Surrogate-model predictions

We ran ML-HSE06 on the nearest-neighbour configuration of Na on the Hf sublattice and substitutional C on the Hf site in polar orthorhombic HfO2 (remark: shallow levels aren't counted) and found that its transition level above valence band (-7/-8) is 6.07 eV.